cubic calcium bismuth nitride Ca3BiN (Pm-3m), Bi-on-N antisite by ML-HSE06 hybrid DFT (remark: further charges may be stable) -> transition level above valence band (+1/0) 0.05 eV
orthorhombic HfSi (210) deposited on trigonal Ag2F (01-11) by ML-r²SCAN+rVV10 (remark: this method failed a lab check) -> work of separation 2.22 J/m²
trigonal cesium silver rhodium fluoride CsAgRhF6(11-22) (P312) by ML-r2SCAN meta-GGA -> ionization potential 6.30 eV
double-layer Zr2AsTe2 by ML-r²SCAN+rVV10 (remark: this method failed a lab check) -> work of separation 0.359 J/m²
amorphous Al50Si28Nd19Mg3 oxynitride with 27% N by an ML model of a learned potential -> density 3.75 g/cm³
rhombohedral silver bismuth tin selenide Ag3Bi3SnSe8 (R-3m) by ML-r²SCAN+rVV10 -> bulk modulus 55 GPa
rhombohedral scandium iridium oxide ScIrO3 (R-3), one scandium and one iridium atom with their lattice sites swapped, charge: 0 by ML-r2SCAN meta-GGA -> energy to exchange two nearby atoms 0.58 eV
Y4Co4Cu (C2/m) by ML-r²SCAN+rVV10 -> shear modulus 28.6 GPa
monoclinic Ag6Bi3Fe3S15Sb2(100) (P21/c), from the bulk band edges by ML-r2SCAN meta-GGA -> ionization potential 5.40 eV
amorphous tellurium silicon lanthanum oxide (Si/(Te+Si+La) = 0.31, La/(Te+Si+La) = 0.12) by ML-r²SCAN+rVV10 (remark: a learned potential made the glass) -> density 4.79 g/cm³
MoBe2 (P6/mmm) by ML-r2SCAN meta-GGA (remark: without LO-TO splitting) -> highest zone-center phonon 696 cm-1
monoclinic Al2MgP4Si (Cm), native P interstitial by ML-HSE06 hybrid DFT (remark: further charges may be stable) -> transition level above valence band (+1/0) 1.14 eV